Values estimated by a neural network for known or invented materials.

Al₁₅Ge₄P₆Rh₁₀ (P3̄m1) / ML-r2SCAN / min. plasma freq.: 1.8 eV
ZnIr₂Te₄ (Fd3̄m), 300 K / ML-r2SCAN+rVV10 / wave-like tunneling share of κL in percent: 1
LaBe3Si7RuRh3 (R-3c) / ML-r2SCAN / ΘD: 542 K
Th₃RhZn₃Ge₂ (P6̄2m) / ML-r2SCAN / product of resistivity and electron mean free path along the least favourable axis: 35 ×10⁻¹⁶ Ω m²
C₁₄H₁₆CdN₂O₆Se (C2/c) / ML-r2SCAN+rVV10 / elastic anisotropy (universal index): 4
Sr₂InGaO₅ (Cmc2₁) / ML-HSE06 / predicted minimum vertical gap between the valence and conduction bands: 4.0 eV
Ru₂P (P4/nmm) / ML-r2SCAN / plasma frequency along the direction where it is highest: 4.6 eV
La₂ScPt₄Ga₃ (P4̄m2) / ML-r2SCAN / bulk modulus B: 119 GPa